Surrogate-model predictions

4H-SiC (space group P63mc), P on the Si sublattice and Mg on the C sublattice on neighbouring sites by surrogate HSE06 (remark: shallow levels aren't counted) -> E(+2/+1) − E_VBM 0.42 eV
polar orthorhombic HfO2, Y at a Hf site beside Mn replacing a Hf atom by estimated HSE06 (remark: shallow levels aren't counted) -> -2/-3 level relative to the VBM 3.32 eV